Calculated results with some random noise added

Formula  Symmetry  Case  Functional  Remark  Result
α-quartz SiO2  -  nearest-neighbor pair of boron on the silicon site and boron at a silicon site  approximate HSE06  -  complex binding energy for total charge -1 0.49 eV
zinc-blende GaAs  F-43m  B-on-Ga substitution immediately neighbouring substitutional Ga on the As site  approximate HSE06  B_Ga–Ga_As can rearrange into a lower defect  complex binding energy for total charge +1 1.2 eV
4H-SiC  P63mc  oxygen interstitial beside a silicon vacancy  approximate HSE06  v_Si–O_i(0) can rearrange into a lower defect; v_Si–O_i can rearrange into a lower defect; v_Si can rearrange into a lower defect  energy lowering upon pairing, v_Si(0) + O_i(0) → v_Si–O_i(0) 3.15 eV
wurtzite GaN  -  As on N's site next to Zn on Ga's site  approximate HSE06  As_N–Zn_Ga can rearrange into a lower defect  binding energy of the +1 complex 1.14 eV
polar orthorhombic HfO2  -  extra, interstitial hydrogen atom beside lanthanum substituting for hafnium  approximate HSE06  -  pair binding energy for a Fermi level at the conduction band's bottom 0.55 eV
bulk 2H-MoS2  -  complex of a vacant Mo site and a vacant S site  approximate HSE06  -  complex binding energy for total charge 0 2.16 eV
α-Al2O3  R-3c  nearest-neighbour pair of Si occupying one Al site and one C atom in place of a host O atom  approximate HSE06  -  binding energy of the complex formed via C_O(-1) + Si_Al(+1) → C_O–Si_Al(0) 1.94 eV
silicon  -  nearest-neighbour pair of the Pt-on-Si substitution and the Si vacancy  approximate HSE06  -  binding energy associated with Pt_Si(-1) + v_Si(-1) → Pt_Si–v_Si(-2) 4.44 eV
beta-Ga2O3  C2/m  chlorine in place of one oxygen atom next to substitutional hafnium on the gallium sublattice  approximate HSE06  -  binding energy (positive if they attract) (Cl_O(+1) + Hf_Ga(+1) → Cl_O–Hf_Ga(+2)) -0.55 eV
monoclinic ZrO2  P21/c  Mg on Zr's site next to a vacancy of O  approximate HSE06  -  energy lowering upon pairing, Mg_Zr(-2) + v_O(+1) → Mg_Zr–v_O(-1) 1.16 eV
wurtzite AlN  -  O on N's site next to interstitial H  approximate HSE06  -  stabilization energy of the pair in O_N(+1) + H_i(-1) → O_N–H_i(0) 0.93 eV
C  Fd-3m  Mg on C's site next to interstitial H  approximate HSE06  -  stabilization energy of the pair in Mg_C(-1) + H_i(0) → Mg_C–H_i(-1) 3.7 eV
Hf0.5Zr0.5O2 in hafnia's polar orthorhombic form, with Hf and Zr in alternate (001) planes  -  Al on Hf's site next to Ta on Hf's site  approximate HSE06  some electrons of Al_Hf–Ta_Hf(-5) may be the host's own; Al_Hf–Ta_Hf(-5) may not be converged; some electrons of Ta_Hf(-4) may be the host's own  charge-conserving binding energy for Al_Hf(-1) + Ta_Hf(-4) → Al_Hf–Ta_Hf(-5) -0.73 eV
cuprite Cu2O  -  complex of substitutional magnesium on the copper sublattice and a nitrogen atom occupying an oxygen site  approximate HSE06  Mg_Cu–N_O(+1) has rearranged away from the named sites  complex binding energy, Mg_Cu(+1) + N_O(0) → Mg_Cu–N_O(+1) 0.66 eV
BN  F-43m  beryllium in place of one boron atom paired with a Si_B substitution  approximate HSE06  -  binding energy (Fermi level at the conduction band's bottom) 0.97 eV